Surrogate-model predictions

formula, theory, remark, result
Rb2HgO2(001) on a MgGeP2(001) substrate, ML-r²SCAN+rVV10, -, work of separation (WoS) 0.45 J/m²
ZrSi2(010) on a ZnGa2S4(100) substrate, ML-r²SCAN+rVV10, this method failed a lab check: work of separation, work of separation (WoS) 1.8 J/m²
Ca2SiO4(100) on an AgBr(110) substrate, ML-r²SCAN+rVV10, -, work of separation (WoS) 0.74 J/m²
NdAlO3(11-20) on a Sc2S3(001) substrate, ML-r²SCAN+rVV10, -, work of separation (WoS) 1.01 J/m²
P21/m TaSe3(10-2) on Fm-3m YH2(110), ML-r²SCAN+rVV10, -, work of separation (WoS) 1.83 J/m²
Cu3Au(111) on W5Si3(101) (W5Si3 structure), ML-r²SCAN+rVV10, "this method has passed no lab check, and failed one on pairs that react", interfacial cleavage energy 3.39 J/m²
IrGe(001) on an InGa3N4(010) [wurtzite (11-20)] substrate, ML-r²SCAN+rVV10, this method failed a lab check: work of separation, work of separation (WoS) 2.42 J/m²
P2/c GdTaO4(001) on Pnma NdGaO3(100), ML-r²SCAN+rVV10, -, work of separation (WoS) 2.12 J/m²
YB6(110) on a GdScO3(001) substrate, ML-r²SCAN+rVV10, this method failed a lab check: work of separation, work of separation (WoS) 2.46 J/m²
TiIr3(100) on a bcc W(111) substrate, ML-r²SCAN+rVV10, -, work of separation (WoS) 5.61 J/m²
Hf5Si3(0001) on a Ba2NF(01-12) substrate, ML-r²SCAN+rVV10, this method failed a lab check: work of separation, work of separation (WoS) 1.84 J/m²
hexagonal C(0001) on a rhombohedral Ga2O3(0001) substrate, ML-r²SCAN+rVV10, this method failed a lab check: work of separation, work of separation (WoS) 0.43 J/m²
Sc(0001)/rock salt-type TaC(001) interface, ML-r²SCAN+rVV10, "this method has passed no lab check, and failed one on pairs that react", interfacial cleavage energy 3.14 J/m²
Ga(001) on a PrHg(110) substrate, ML-r²SCAN+rVV10, -, work of separation (WoS) 1.92 J/m²
Ni(001)/W-terminated tungsten carbide-type WC(0001) interface, ML-r²SCAN+rVV10, "this method has passed no lab check, and failed one on pairs that react", interfacial cleavage energy 5.71 J/m²
HoTl(111) on a ThCu2P2(0001) substrate, ML-r²SCAN+rVV10, this method failed a lab check: work of separation, work of separation (WoS) 1.89 J/m²
La(001)/Ta-terminated TaN(10−11) (tungsten carbide type) interface, ML-r²SCAN+rVV10, "this method has passed no lab check, and failed one on pairs that react", interfacial cleavage energy 2.77 J/m²
P63/mmc AlTi4N3(0001) on Pnnm CrB4(001), ML-r²SCAN+rVV10, -, work of separation (WoS) 5.03 J/m²
F-43m AlP(100) on Fm-3m BaO(100), ML-r²SCAN+rVV10, -, work of separation (WoS) 1.66 J/m²
BaNb4O6(001) on a Ti3AlC(100) substrate, ML-r²SCAN+rVV10, -, work of separation (WoS) 3.53 J/m²
TaS2(0001) on an AlF3(0001) substrate, ML-r²SCAN+rVV10, this method failed a lab check: work of separation, work of separation (WoS) 0.16 J/m²
Nb3Sn(100) on an AlB2(0001) substrate, ML-r²SCAN+rVV10, -, work of separation (WoS) 3.8 J/m²
I-43d Cu15Si4(100) on Pm-3m HfRu(100), ML-r²SCAN+rVV10, -, work of separation (WoS) 4.05 J/m²
MnO2(101) on a TiO2(101) (P42/mnm) substrate, ML-r²SCAN+rVV10, -, work of separation (WoS) 3.06 J/m²